Machine-learning estimates, not calculations

At the ML-estimated r²SCAN+rVV10 level, R-3m RbTmS2(0001) on I4/mmm Sr4P2O(110) shows an ideal work of separation (W_sep) of 0.76 J/m2.

According to ML-estimated r²SCAN+rVV10, Ti4O5(100) covered by PaIr3(100) has an ideal work of separation (W_sep) of 4.1 J/m2.